compound & symmetry & system & theory & remark & result \\
\hline
c-BN(001) contacted by RuO$_{2}$ & - & - & ML-r2SCAN with HSE06 band edges & this method failed a lab check & n-type barrier height 4.35 eV \\
CrNb$_{2}$Se$_{6}$ & C2/m, no. 12 & - & ML-r²SCAN & - & formation energy per atom -0.88 eV per atom \\
amorphous Ni53Si47 oxynitride with 50% N & - & - & ML-r2SCAN+rVV10 & a learned potential made the glass & mass density 3.90 g/cc \\
(120)-oriented Y$_{2}$Pt$_{3}$Si$_{2}$ surface & Pbam, no. 55 & - & ML-r²SCAN & - & electron work function 3.78 eV \\
Hf$_{3}$RhC$_{2}$ & P6$_{3}$/mmc, no. 194 & - & ML-GGA-PBEsol & - & resistivity ρ at 300 K 26.6 μΩ-cm \\
InSiSe$_{3}$ & C2/m, no. 12 & Si-on-In antisite (SiIn) & ML-r2SCAN with HSE06 band edges & further charges may be stable & E(+/0) - E$_{VBM}$ 1.22 eV \\
magnesium tellurite (MgTeO$_{3}$) & P$\bar{1}$, no. 2 & (211)-oriented surface & ML-r²SCAN & - & ionization energy 6.28 eV \\
copper(II) metasilicate (CuSiO$_{3}$) & C2/c, no. 15 & (010)-oriented surface & an ML model of the study of adsorption in HSE06+D4 (starting from r2SCAN's structures) & - & HSE06-D4 E$_{ad}$ of Cl 0.70 eV \\
TiSi$_{2}$(010) [Cmcm] on top of tetragonal AlInP$_{2}$(112) [zincblende (110)] & - & - & ML-r2SCAN+rVV10 with HSE06 band edges & this method failed a lab check & n-type barrier height 1.09 eV \\
Te$_{3}$Se$_{3}$N$_{4}$O$_{8}$ & Aem2, no. 39 & neutral vacancy on the Te sublattice (VTe), Te-rich & ML-r²SCAN & - & defect formation enthalpy ΔH$_{f}$ 2.26 eV \\
Lu3SbO7 & Cmcm & - & ML-r2SCAN+rVV10 & - & effective mass of electrons 0.48 m₀ \\
Sc$_{6}$MgZr & P4/mmm, no. 123 & - & ML-r²SCAN & - & Drude plasma frequency 1.91 eV \\
Y$_{3}$CuSiSe$_{7}$ & P6$_{3}$, no. 173 & interstitial Cu diffusion, ion charge: 1, path: the easiest & ML-HSE06 on a learned potential's paths & - & migration energy 0.19 eV \\
LiB$_{2}$O$_{2}$N & I$\bar{4}$m2, no. 119 & - & ML-r²SCAN & - & m$_{h}$ 1.21 m₀ \\
(0001)-oriented SrCa$_{2}$N$_{2}$ surface & P6$_{3}$/mmc, no. 194 & - & ML-r²SCAN & - & ionization energy 2.00 eV \\
(311)-oriented Na$_{4}$WO$_{5}$ surface & C2/c, no. 15 & - & ML-r²SCAN & - & surface formation energy 0.61 J/m^2 \\
InSe$_{2}$ homobilayer & - & - & ML-r2SCAN+rVV10 & this method failed a lab check & interfacial work of separation 0.302 J/m^2 \\
La5Ir3Al2 & I213 & - & ML-r²SCAN & - & formation energy per atom -0.79 eV per atom \\
(11$\bar{1}$)-oriented ordered Ba$_{0.5}$Sr$_{1.5}$Pt surface & C2/m, no. 12 & - & ML-r2SCAN+rVV10 & - & surface formation energy 0.47 J/m^2 \\
CaOs$_{2}$O$_{6}$ & P4$_{2}$/mnm, no. 136 & - & ML-HSE06 & - & estimated band gap 1.45 eV \\
(0001)-oriented Fe$_{3}$Au$_{2}$ surface & R$\bar{3}$m, no. 166 & - & ML-GGA-PBEsol & - & surface formation energy 1.09 J/m^2 \\
NiAuZn$_{2}$ & I4/mmm, no. 139 & - & ML-r²SCAN & - & resistivity ρ at 300 K 6.9 μΩ-cm \\
Rh$_{5}$HfPt$_{4}$ & P4/mmm, no. 123 & - & ML-r²SCAN & - & modulus of rigidity (G) 115 GPa \\
B$_{11}$H$_{11}$FN$_{2}$O & P2$_{1}$, no. 4 & - & ML-HSE06 & - & estimated band gap 4.79 eV \\